Estimated by a model fitted to DFT

Task: estimate the surrogate r2SCAN+rVV10 result for the monoclinic Sr2Ru3O10(10-1)/cubic SrTiO3(110) interface (remark: this method failed a lab check: work of separation).
Answer: interfacial work of separation 1.8 J m-2

Q: What does surrogate r2SCAN+rVV10 give for Ir(111) on CaZrO3(001) (remark: this method failed a lab check: a work of adhesion's change between two substrates)?
A: The interfacial work of separation is 1.55 J m-2.

Task: estimate the surrogate r2SCAN+rVV10 result for the TaN(10-11) [P-62m]/cubic LaZn(110) interface.
Answer: interfacial work of separation 2.71 J m-2

Task: estimate the surrogate r2SCAN+rVV10 result for Mg(0001) on Pt-terminated PtCoO2(0001) (remark: this method has passed no lab check, and failed one on pairs that react).
Answer: interfacial work of separation 4.44 J m-2

Task: estimate the surrogate r2SCAN+rVV10 result for Pd(001) on TiB(101) (FeB structure) (remark: this method has passed no lab check, and failed one on pairs that react).
Answer: interfacial work of separation 4.51 J m-2

Q: What does surrogate r2SCAN+rVV10 give for P21/m HfTe3(001) on Fm-3m ScSe(100)?
A: The interfacial work of separation is 1.08 J m-2.

Q: What does surrogate r2SCAN+rVV10 give for the cubic RuAl(100)/fcc Au(100) interface?
A: The interfacial work of separation is 4.15 J m-2.

Task: estimate the surrogate r2SCAN+rVV10 result for the tetragonal CuAu(101)/fcc Th(111) interface.
Answer: interfacial work of separation 3.02 J m-2

Q: What does surrogate r2SCAN+rVV10 give for the hexagonal PdTe(10-10)/L12 ScRh3(100) interface?
A: The interfacial work of separation is 2.51 J m-2.

Q: What does surrogate r2SCAN+rVV10 give for the tetragonal TiAl3(112)/B2 TiRe(100) interface?
A: The interfacial work of separation is 4.56 J m-2.

Task: estimate the surrogate r2SCAN+rVV10 result for the PbFCl-type CaHBr(001)/spinel ZnRh2O4(100) interface.
Answer: interfacial work of separation 0.46 J m-2

Task: estimate the surrogate r2SCAN+rVV10 result for the cubic LuS(100)/fcc Rh(110) interface.
Answer: interfacial work of separation 3.57 J m-2

Task: estimate the surrogate r2SCAN+rVV10 result for the rutile RuO2(101)/rhombohedral LaAlO3(10-11) interface (remark: this method failed a lab check: work of separation).
Answer: interfacial work of separation 1.44 J m-2

Q: What does surrogate r2SCAN+rVV10 give for the fcc Cu(100)/tetragonal Ba3SiO5(112) interface (remark: this method failed a lab check: work of separation)?
A: The interfacial work of separation is 0.53 J m-2.

Q: What does surrogate r2SCAN+rVV10 give for the hexagonal PtSb(10-11)/monoclinic Y2Si2O7(110) interface (remark: this method failed a lab check: work of separation)?
A: The interfacial work of separation is 0.81 J m-2.

Task: estimate the surrogate r2SCAN+rVV10 result for the MAX-phase V2GaC(0001)/orthorhombic SrCO3(100) interface (remark: this method failed a lab check: work of separation).
Answer: interfacial work of separation 1.53 J m-2